Surrogate-model predictions

When CdTe (110) [F-43m] on CdAs2O6 (10-10) [P-31m] is calculated with estimated r2SCAN+rVV10, the W_sep is 0.5 J m-2. When CaF2 (110) [Fm-3m] on PbTiO3 (110) [Pm-3m] is calculated with estimated r2SCAN+rVV10, the W_sep is 1.2 J m-2. When NbAs (101) [I41md] on YPd3 (110) [Pm-3m] is calculated with estimated r2SCAN+rVV10, the W_sep is 2.8 J m-2. We ran estimated r2SCAN+rVV10 on Ti2AlN (10-10) [P63/mmc] on V3S (110) [I-42m] and found that its W_sep is 1.9 J m-2. When AlInAs2 (001) [P-4m2] [zincblende (100)] on Ge (110) [Fd-3m] is calculated with estimated r2SCAN+rVV10, the W_sep is 1.4 J m-2. We ran estimated r2SCAN+rVV10 on W (110) [Im-3m] on LiI (111) [Fm-3m] (remark: this method failed a lab check: work of separation) and found that its W_sep is 0.5 J m-2. When Ti (10-10) [P63/mmc] on MgF2 (100) [P42/mnm] is calculated with estimated r2SCAN+rVV10 (remark: this method failed a lab check: work of separation), the W_sep is 1.3 J m-2. We ran estimated r2SCAN+rVV10 on ScPd3 (100) [Pm-3m] on TiW (100) [Fd-3m] [bcc (100)] and found that its W_sep is 4.2 J m-2. When Au (100) [Fm-3m] on NbGe2 (0001) [P6222] is calculated with estimated r2SCAN+rVV10, the W_sep is 2.6 J m-2. We ran estimated r2SCAN+rVV10 on the Li-ended LiAlO2 (101) (γ-LiAlO2 type)–Ni (111) interface (remark: this method failed a lab check: a work of adhesion's change between two substrates) and found that its W_sep is 0.8 J m-2. We ran estimated r2SCAN+rVV10 on Nb3B4 (001) [Immm] on LaZn (110) [Pm-3m] and found that its W_sep is 3.2 J m-2. When LaNi2 (100) [Fd-3m] on FeNi (001) [P4/mmm] is calculated with estimated r2SCAN+rVV10, the W_sep is 3.6 J m-2. We ran estimated r2SCAN+rVV10 on Ni(001) on WO2(100) (tugarinovite structure) (remark: this method has passed no lab check, and failed one on pairs that react) and found that its W_sep is 2.6 J m-2. We ran estimated r2SCAN+rVV10 on TiGa3 (101) [I4/mmm] on Bi2Ru2O7 (111) [Fd-3m] and found that its W_sep is 3 J m-2. When the ScB2 (10−11) (aluminium diboride type)–Re (0001) interface is calculated with estimated r2SCAN+rVV10 (remark: this method has passed no lab check, and failed one on pairs that react), the W_sep is 3.9 J m-2. When F-43m CdTe(100) on Pm-3m Na3OCl(110) is calculated with estimated r2SCAN+rVV10, the W_sep is 0.8 J m-2. When PtS2 (0001) [P-3m1] on InP (100) [F-43m] is calculated with estimated r2SCAN+rVV10, the W_sep is 0.4 J m-2. When Co2AlSi2 (01-11) [P-3m1] on Nb2Se9 (001) [P-1] is calculated with estimated r2SCAN+rVV10 (remark: this method failed a lab check: work of separation), the W_sep is 1.2 J m-2. When Ta2C (0001) [P-3m1] on ZrW2 (110) [Fd-3m] is calculated with estimated r2SCAN+rVV10, the W_sep is 4.9 J m-2. When Ir (100) [Fm-3m] on KMgH3 (110) [Pm-3m] is calculated with estimated r2SCAN+rVV10 (remark: this method failed a lab check: work of separation), the W_sep is 2.4 J m-2. We ran estimated r2SCAN+rVV10 on Th (110) [Fm-3m] on PrScO3 (001) [Pnma] (remark: this method failed a lab check: work of separation) and found that its W_sep is 1.7 J m-2. We ran estimated r2SCAN+rVV10 on TiO (20-1) [C2/m] on Co2B (101) [I4/mcm] and found that its W_sep is 3.5 J m-2. When Pm-3m Fe4N(111) on Pmmn Cu3Al(100) is calculated with estimated r2SCAN+rVV10, the W_sep is 4 J m-2. We ran estimated r2SCAN+rVV10 on LaMg (100) [Pm-3m] on Cs (100) [Im-3m] and found that its W_sep is 0.4 J m-2.